Output of a DFT surrogate for materials that may not exist

Calculations on a dilute Ti impurity in α-Ta with ML-r²SCAN yield an E_sol relative to the pure solute element of 0.30 eV.

With ML-r²SCAN, we obtain for a dilute Ru impurity in ω-Hf an E_sol relative to the pure solute element of 0.36 eV.

Calculations on a dilute Ga impurity in Mg (P6/mmm, hexagonal) with ML-r²SCAN yield an E_sol relative to the pure solute element of -0.29 eV.

Calculations on a dilute Zn impurity in Mn (P63/mmc, hexagonal) with ML-r²SCAN yield an E_sol relative to the pure solute element of -0.19 eV.

Calculations on a dilute Ga solute in Y (Fm-3m) with ML-r²SCAN yield an E_sol relative to the pure solute element of -0.94 eV.

Calculations on a dilute Au impurity in Ni (Fm-3m, cubic) with ML-r²SCAN yield an E_sol relative to the pure solute element of 0.87 eV.

With ML-r²SCAN, we obtain for a dilute Ti impurity in Fe (Fm-3m, cubic) an E_sol relative to the pure solute element of -0.50 eV.

Calculations on a dilute Zn impurity in W (Pm-3n, cubic) with ML-r²SCAN yield an E_sol relative to the pure solute element of 0.99 eV.

Calculations on a dilute Ta impurity in Au (Fm-3m, cubic) with ML-r²SCAN yield an E_sol relative to the pure solute element of 0.41 eV.

With ML-r²SCAN, we obtain for a dilute Ba impurity in Ag (Fm-3m, cubic) an E_sol relative to the pure solute element of 1.05 eV.